Machine-learning estimates, not calculations

| Formula | Functional | Remark | Result |
|---|---|---|---|
| Ta3AlC2(0001)/ilmenite-type CaSnO3(0001) | ML-estimated r²SCAN+rVV10 | this method failed a lab check: work of separation | interface separation energy 2.23 J/m2 |
| FeNi3(111)/cubic CdSe(100) | ML-estimated r²SCAN+rVV10 | this method failed a lab check: work of separation | interface separation energy 1.94 J/m2 |
| Fm-3m NbN(100) on I-4 ZnIn2Te4(001) | ML-estimated r²SCAN+rVV10 | this method failed a lab check: work of separation | interface separation energy 1.23 J/m2 |
| F-43m GaAs(111)A on R-3m NaHoS2(0001) | ML-estimated r²SCAN+rVV10 | - | interface separation energy 0.6 J/m2 |
| IrSi(101)/AuSn(10-10) | ML-estimated r²SCAN+rVV10 | - | interface separation energy 2.01 J/m2 |
| R-3m AgInO2(01-12) on I-42d AgGaS2(110) | ML-estimated r²SCAN+rVV10 | - | interface separation energy 0.81 J/m2 |
| Pm-3m RuAl(100) on Pbcn FeAl3Si2(100) | ML-estimated r²SCAN+rVV10 | - | interface separation energy 5.69 J/m2 |
| Fm-3m YSe(100) on Fm-3m PrN(100) | ML-estimated r²SCAN+rVV10 | this method failed a lab check: work of separation | interface separation energy 0.75 J/m2 |
| I4/mmm Tb2O2Te(101) on Fm-3m SnTe(111) | ML-estimated r²SCAN+rVV10 | - | interface separation energy 0.6 J/m2 |
| TbHg(110)/Er(10-10) | ML-estimated r²SCAN+rVV10 | - | interface separation energy 2.27 J/m2 |
| Fe3Si(110)/YGe3(010) | ML-estimated r²SCAN+rVV10 | - | interface separation energy 3.2 J/m2 |
| Fm-3m Pt(111) on P-3m1 ZrS2(0001) | ML-estimated r²SCAN+rVV10 | this method failed a lab check: work of separation | interface separation energy 1.07 J/m2 |
| BaPd(010)/PrHg(100) | ML-estimated r²SCAN+rVV10 | - | interface separation energy 1.19 J/m2 |
| Pm-3m HoMg(110) on Pna21 ZnSiN2(010) | ML-estimated r²SCAN+rVV10 | this method failed a lab check: work of separation | interface separation energy 2.67 J/m2 |
| BaPd(111)/Pd4S(100) | ML-estimated r²SCAN+rVV10 | - | interface separation energy 2.47 J/m2 |
| Au(001) on a Sn-terminated orthorhombic perovskite-structured CaSnO3(010) substrate | ML-estimated r²SCAN+rVV10 | this method failed a lab check: a work of adhesion's change between two substrates | work of interfacial separation per unit area 1.17 J/m2 |